Estimates, from a fitted model

Columns: ML-estimated polycrystalline Young's modulus [GPa]; ML-estimated hardness [GPa]; ML-estimated formation energy [eV/atom]
Zr0.7Nb0.3C is 450 27.6 -0.99
NaCa4(BN2)3 is 110 6.6 -1.24
CuH4Pb2(IO2)2 is 31 1.82 -0.97
orthorhombic nickel antimonide (Ni3Sb2) (Pnma) is 140 4.51 -0.28
intermetallic TiCoBi4 is 69 2.14 -0.11
Pd0.15Pt0.85 is 170 0.73 0.00
AsTb2 is 110 3.45 -1.20
NiGeRh is 170 4.17 -0.44
Yb3NbO7 is 200 10.2 -3.53
intermetallic Fe5Pt3 is 160 3.01 -0.18
Zr0.59Nb0.41C (Fm-3m) is 460 28.4 -0.96
nickel silicide (Ni0.94Si0.06) is 220 2.13 -0.10
Ag2Ge is 67 2.19 0.06
Y2CdO4 (Fd-3m) is 140 6.8 -3.18
Ta3Si3C (Cmcm) is 310 12.2 -0.51
CaGa2Si2 is 100 5.4 -0.33
intermetallic V0.33Fe0.22Al0.414Ga0.036 is 210 6.7 -0.34
gallium iron phosphide (GaFe3P) is 240 9.9 -0.36
NaAl2O4 is 120 7.0 -3.05
ZrN0.8883O0.0468 is 370 19.7 -1.95
TaS0.576Te0.384 is 110 4.81 -0.72
barium zirconium selenide is 67 2.25 -1.89
GaBS is 140 7.2 -0.45
gallium cobalt nitride (GaCo3N) is 240 8.5 -0.25
Al0.76S0.04Co6.32Pt0.88 is 210 3.58 -0.18
dysprosium disulfide is 120 4.10 -1.96
Ta0.68Mn2.32 (P63/mmc) is 240 9.2 -0.12
V3Cr2In4N (Fm-3m) is 140 3.98 -0.24
neodymium ruthenium iridium germanide (NdRu0.8Ir0.2Ge) is 120 6.0 -0.75